Estimates, from a fitted model

# ML-estimated static dielectric constant; ML-estimated band gap energy [eV]; ML-estimated Debye temperature θ_D [K]
Sr5NbP3O15 [P-3m1, #164] is 10 4.30 420
Ca3.8Mg0.2YB3O10 is 10 6.48 540
CuLiBrO4 is 7.3 2.54 320
Mn2CoGe2O7 is 10 3.11 450
BiGdOTe2 is 53 0.43 170
Y0.7Sc0.3N is 68 1.48 650
RbFe(SO4)2 is 8.0 2.57 360
MnPbO3 is 69 1.64 330
V5Bi5Pd3O26 is 28 1.55 320
Sr2ZnGe2Te7 is 13 0.88 170
LaB4IO8 is 6.8 4.42 350
PrTaTiIn2S9 is 28 1.22 260
PbSn0.84Ti0.16O3 is 110 3.47 330
Cs0.85K0.15I is 6.4 5.79 120
DyC4H5SBr2O7 is 5.3 3.92 240
Ga0.92B0.08N is 10 3.45 650
Ba2MgLi2O7 is 12 4.04 380
Ba3Sr2Nb4O15 is 57 3.77 400
SbI5 is 9 1.55 99
PO2F is 4.0 8.15 270
CdSrO2 is 15 3.00 380
SbF5 [C2/m, #12] is 4.9 6.46 230
Cs5MnBi2F15 is 7.7 2.92 170
Ca0.9Sr0.1CuO2 is 16 1.48 460